## SrAg2Se2 [I4/mmm]
ML-r2SCAN results
optical reflectivity at photon energies below Eg: 0.226